Estimated by a model fitted to DFT

1. Sc3InN(100) [Pm-3m] on top of nickel(111) [Fm-3m]: ML-r²SCAN+rVV10 interface separation energy 3.7 J m⁻²
2. molybdenum monocarbide (11-20) [P-6m2] on top of indium oxyfluoride (100) [Fddd]: ML-r²SCAN+rVV10 (remark: this method failed a lab check: work of separation) interface separation energy 2.6 J m⁻²
3. Ru2B3(10-10) [P6_3/mmc] on top of osmium diantimonide (010) [Pnnm]: ML-r²SCAN+rVV10 (remark: this method failed a lab check: work of separation) interface separation energy 2.5 J m⁻²
4. tungsten monoboride (001) [I4_1/amd] on top of strontium indate (101) [Pnma]: ML-r²SCAN+rVV10 (remark: this method failed a lab check: work of separation) interface separation energy 1.7 J m⁻²
5. Sr2Ru3O10(100) [C2/m] on top of scandium trialuminide (110) [Pm-3m]: ML-r²SCAN+rVV10 interface separation energy 3.5 J m⁻²
6. Sr(111) on ZrC(110) (rock salt structure): ML-r²SCAN+rVV10 (remark: this method has passed no lab check, and failed one on pairs that react) work of interfacial separation per unit area 2.4 J m⁻²
7. vanadium aluminum carbide (0001) [P6_3/mmc] on top of ZrIr3(100) [Pm-3m]: ML-r²SCAN+rVV10 interface separation energy 6.4 J m⁻²
8. pentaniobium trisilicide (100) [I4/mcm] on top of gadolinium titanate (100) [Fd-3m]: ML-r²SCAN+rVV10 (remark: this method failed a lab check: work of separation) interface separation energy 1.8 J m⁻²